Compound	Space group	Case	Theory	Remark	Result
monoclinic Ba1 P4 Sc1	P2_1/c	-	ML-r2SCAN+rVV10	-	effective hole mass 1.1 m_e
cubic Al1 As4 Ga3	P-43m	nickel substitutional on gallium	ML-r2SCAN with HSE06 band edges	further charges may be stable	acceptor ionization energy (0/-1) 0.4 eV
orthorhombic Ba1 Si2	Pnma	gallium substitutional on silicon, in the growth limit that most favours this defect	ML-r2SCAN with HSE06 band edges	further charges may be stable	formation energy with the Fermi level at midgap 0.6 eV
orthorhombic Ca1 Pd1 Sb1	Pnma	(1 0 0) slab	ML-DFT-r2SCAN	-	E_surf 0.9 J/m^2
monoclinic F1 Rb1 Se2 Th1	P2_1/m	diffusion of interstitial fluorine, ion charge: -1, path: the easiest	ML-HSE06 on a learned potential's paths	-	migration energy barrier 0.5 eV
monoclinic In1 S4 Ti2	C2/m	-	ML-r2SCAN+rVV10	-	incompressibility 41 GPa
Fm-3m La(111)/P-3m1 Sm2O2Se(01-11) interface	-	-	ML-r2SCAN+rVV10 with HSE06 band edges	this method failed a lab check; 4f levels left out	Schottky barrier to the conduction band 0.5 eV
tetragonal Mo6 Sc1 Ti1	P4/mmm	-	ML-DFT-r2SCAN	-	unscreened plasma frequency 6.3 eV
RuAl(110)/1L phosphorene contact	-	-	ML-r2SCAN+rVV10 with HSE06 band edges	this method failed a lab check	Schottky barrier to the conduction band 0.4 eV
orthorhombic Cl12 In1 Sc3	Pmma	-	ML-DFT-r2SCAN	-	incompressibility 14 GPa
orthorhombic Ga4 Pd1 Tb1	Cmcm	-	ML-DFT-r2SCAN	-	unscreened plasma frequency 4.7 eV
rhombohedral Br2 Se2 Sr3	R-3m	dysprosium substitutional on strontium	an ML model of the study of a defect (r2SCAN+rVV10, against HSE06's band edges, with one trapped carrier's self-interaction removed)	further charges may be stable	defect formation energy at mid-gap under the most favorable growth conditions -0.5 eV
SrHfxSn1−xO3 (x = 0.75)/SrSnO3 heterostructure on KSbO3(001)	-	-	an ML model of a dielectric-dependent hybrid with spin–orbit coupling	this method failed a lab check	valence band lineup (SrHf0.75Sn0.25O3 measured from SrSnO3) 0.2 eV
monoclinic Co1 Nb2 Si2	C2/m	-	ML-DFT-r2SCAN	-	unscreened plasma frequency 2.0 eV
glassy (SiO2)0.68(SrO)0.289(Ta2O5)0.031	-	-	ML-DFT-r2SCAN	a learned potential made the glass	formation energy per atom (ΔEf) -3.0 eV per atom
Ag2MgGeSe4	I-4	Rh on Ge's site	an ML model of the study of a defect (r2SCAN+rVV10, against HSE06's band edges)	further charges may be stable	defect formation energy at mid-gap under the most favorable growth conditions 2.1 eV